Surrogate-model predictions for known or invented materials (not simulated directly).

[ML-r2SCAN] cubic Ba3CrPd12S16 (211) surface (space group Fm-3, #202): r²SCAN adsorption energy of O = 0.67 eV
[ML-RPBE] Er3Ru2GaGe2 (space group Cmcm), (010) surface: Ead of H using RPBE = -0.51 eV